Estimated by a model fitted to DFT

a film of TaTe4 (100) on V3B4 (112) was studied in ML-predicted r2SCAN+rVV10, where its work of separation (WoS) equals 1.14 J/m².
a film of MoSi2 (101) on YB4 (110) was studied in ML-predicted r2SCAN+rVV10, where its work of separation (WoS) equals 3.08 J/m².
Within ML-predicted r2SCAN+rVV10, a film of Sr2Nb2O7 (010) on YNiBi (110) is found to have a work of separation (WoS) of 0.99 J/m².
Within ML-predicted r2SCAN+rVV10, a film of NdMg2 (100) on Ti8C5 (01-12) is found to have a work of separation (WoS) of 2.25 J/m².